Compound & Space group & Method & E_ads(S) from r2SCAN [eV] \\
\hline
Si(SO4)2(10-1) surface & C2/c & ML-DFT-r2SCAN & 1.5 \\